Estimated by a model fitted to DFT

formula; functional; remark; interfacial work of separation [J/m^2]
Bi (0001) grown on cubic ZnS (111)B; ML-r2SCAN+rVV10; this method failed a lab check: work of separation; 0.47
P63/mmc Tc(10-11) on Cmcm ScGe(111); ML-r2SCAN+rVV10; -; 3.7
I4/mmm NbGa3(001) on Im-3m W(111); ML-r2SCAN+rVV10; -; 4.35
Pt6Si5 (001) grown on NiAs (10-11); ML-r2SCAN+rVV10; -; 2.71
Ni5Ge3 (100) grown on Li3Sb (100); ML-r2SCAN+rVV10; this method failed a lab check: work of separation; 2.05
Pnma Ir2Si(100) on Pbam Ru5Si3(110); ML-r2SCAN+rVV10; -; 4.74
V (110) grown on TiAl (001); ML-r2SCAN+rVV10; -; 4.6
Pnma Ir3Si4(100) on P63/mmc Cr2AlC(0001); ML-r2SCAN+rVV10; -; 4.34